Surrogate-model predictions

With ML-estimated r2SCAN+rVV10, we obtain for the BaZrO₃(110)/CdSnP₂(101) interface a work of separation per unit area of 0.9 J/m².
With ML-estimated r2SCAN+rVV10, we obtain for the Co₂AlSi₂(112̄0)/Ag₂SiO₃(010) interface (remark: this method failed a lab check: work of separation) a work of separation per unit area of 2.1 J/m².